Machine-learning estimates, not calculations

Crystal	Theory	Remark	Work of separation [J/m²]
NiAs-type RhTe(101̄0)/orthorhombic CsPbBr₃(010)	ML-r2SCAN+rVV10	this method failed a lab check: work of separation	0.28